Learned estimates of DFT results for real and hypothetical materials (not simulated directly).

When trigonal CaVSbO6 (P-31c) is calculated with ML-DFT-r2SCAN, the mean κ_lat at room temperature with no phonon–isotope scattering (r2SCAN phonon BTE) is 4.8 W/mK.
When amorphous Si3S76Se21 is calculated with ML-r2SCAN with HSE06's shift (remark: a learned potential made the glass; this method failed a lab check), the estimated Tauc gap is 2.17 eV.
We ran ML-DFT-HSE06 on monoclinic Ca2Ti9Ni4O24 (Cc) and found that its ion-clamped dielectric constant is 4.91.
We ran ML-r2SCAN+rVV10 on rhombohedral Tl3Bi3PuSe8 (R-3m) and found that its formation energy per atom is -0.69 eV/atom.
We ran ML-DFT-r2SCAN on tetragonal Ru3W2SeO15 (I-4m2) (remark: without LO-TO splitting) and found that its ω_max(Γ) is 937 cm-1.
When an Al substitutional on Sn (Al_{Sn}) in orthorhombic Ag2SnTeS2 (Imm2) (under the most favorable growth conditions for the defect) is calculated with ML-r2SCAN+rVV10 with HSE06 band edges (remark: further charges may be stable), the formation energy with the Fermi level at midgap is 0.65 eV.
We ran ML-DFT-r2SCAN on triclinic Ni3GeV4O16 (P-1) and found that its ion-clamped dielectric constant is 6.60.
When monolayer PbI2 in contact with RuO2(110) is calculated with ML-r2SCAN+rVV10, the unrelaxed W_sep is 0.29 J/m^2.
When rhombohedral Al10Se3 (R-3m) is calculated with ML-r2SCAN+rVV10 (remark: without LO-TO splitting), the ω_max(Γ) is 380 cm-1.
We ran ML-DFT-r2SCAN on NaYRuH6 (F-43m) and found that its formation energy per atom is -0.60 eV/atom.
When hexagonal Lu3ZnAlS7 (P6_3) is calculated with ML-r2SCAN and HSE06, the static ε_r is 13.8.
When tetragonal Ba2ZrTe2Se2 (I4/mmm) (T = 300 K) is calculated with ML-r2SCAN+rVV10, the κ_lat without phonon-isotope scattering is 1.99 W/mK.
We ran ML-DFT-r2SCAN on triclinic Ba7Sc2In7SiGe7(001) (P1) and found that its electron work function is 2.60 eV.
We ran ML-DFT-r2SCAN on amorphous 81.7SiO2-11.8La2O3-6.5Al2O3 (mol%) (remark: a learned potential made the glass) and found that its static dielectric constant ε_0 is 7.7.
We ran ML-r2SCAN+rVV10 on NiPt2Se6 (C2/m) and found that its formation energy per atom is -0.37 eV/atom.
We ran ML-G0W0 with spin-orbit coupling on Rb3Ca2PbF9 (P-3m1) and found that its estimated band-gap energy is 8.13 eV.
We ran ML-DFT-r2SCAN on amorphous 82.9SiO2-8.8Y2O3-6.6TiO2-1.7Ta2O5 (mol%) (remark: a learned potential made the glass) and found that its formation energy is -3.06 eV/atom.
When a trigonal Te(10-10)/tetragonal LuVO4(100) stack is calculated with ML-r2SCAN+rVV10 with HSE06 band edges, the hole barrier from Te into LuVO4 is 3.70 eV.
When spinel Dy2MgS4 (temperature: 300) is calculated with ML-DFT-r2SCAN, the mean κ_lat at room temperature with no phonon–isotope scattering (r2SCAN phonon BTE) is 7.5 W/mK.
When cubic GaN(110) with a trigonal IrGe4(0001) overlayer is calculated with ML-r2SCAN+rVV10 (remark: this method failed a lab check), the work of interfacial separation is 1.99 J/m^2.
When monoclinic HfW2O6 (P2_1/c) is calculated with ML-DFT-r2SCAN, the estimated band-gap energy is 0.04 eV.
When orthorhombic NiGa2O4 (Imma) is calculated with ML-r2SCAN+U and HSE06, the static ε_r is 9.8.
We ran ML-r2SCAN+rVV10 on monoclinic GaIrS3 (P2_1/m) and found that its estimated band-gap energy is 1.17 eV.
We ran ML-DFT-r2SCAN on BaNi on top of a-SiO2 (remark: a learned potential made the glass; this method failed a lab check) and found that its effective workfunction Φ_eff is 2.80 eV.